Estimated by a model fitted to DFT

ML-estimated HSE06 predicts that a Re–Li defect pair (Re_W–Li_i) in 2H-tungsten disulfide (P63/mmc) has a binding energy (positive if they attract) (Re_W(0) + Li_i(+1) → Re_W–Li_i(+1)) of -0.08 eV.
ML-estimated HSE06 predicts that a W–Li defect pair (W_Hf–Li_i) in monoclinic hafnia (P21/c) (remark: shallow levels aren't counted) has a transition level below conduction band (-2/-3) of 0.14 eV.
ML-predicted HSE06 predicts that a Sb–Ti defect pair (Sb_Mg–Ti_Mg) in cubic magnesium oxide (Fm-3m) has a binding energy (positive if they attract) (Sb_Mg(+2) + Ti_Mg(+2) → Sb_Mg–Ti_Mg(+4)) of -1.34 eV.
ML-predicted HSE06 predicts that Li on Si's site next to Sn on Si's site in α-quartz SiO2 (P3221) has a binding energy (positive if they attract) (Li_Si(-1) + Sn_Si(0) → Li_Si–Sn_Si(-1)) of 1.25 eV.
ML-estimated HSE06 gives a Si–vacancy defect pair (Si_O–v_O) in zircon-type ZrSiO4 a binding energy (positive if they attract) (Si_O(+2) + v_O(+2) → Si_O–v_O(+4)) of 0.03 eV.
surrogate HSE06 gives a B–Zr defect pair (B_Mo–Zr_Mo) in molybdenite (molybdenum disulphide) (P63/mmc) (remark: shallow levels aren't counted) a transition level above valence band (-2/-3) of 1.1 eV.
estimated HSE06 predicts that a Sc–Cl defect pair (Sc_Zr–Cl_i) in monoclinic zirconium dioxide (P21/c) has a binding energy (positive if they attract) (Sc_Zr(-1) + Cl_i(+1) → Sc_Zr–Cl_i(0)) of 0.65 eV.
estimated r²SCAN gives Cr migration by the interstitial mechanism in Ga2O3 (C2/m) (β-phase, charge +4) a migration barrier of 1.17 eV.
ML-predicted HSE06 predicts that a Ti-on-Al substitution next to an interstitial vanadium atom in wurtzite aluminum nitride (P63mc) (remark: shallow levels aren't counted) has a transition level above valence band (+1/0) of 3.88 eV.
ML-estimated r²SCAN gives v_Zn-mediated Sn_Zn diffusion in wurtzite zinc oxide (P63mc) (-2 charge state) a migration barrier of 1.29 eV.
ML-HSE06 gives an I–H defect pair (I_Si–H_i) in c-silicon a binding energy (positive if they attract) (Fermi level at the valence band's top) of 0.52 eV.
ML-estimated r²SCAN gives Lu migration by the interstitial mechanism in YOF (R-3m) (rhombohedral, charge +3) a migration barrier of 2.34 eV.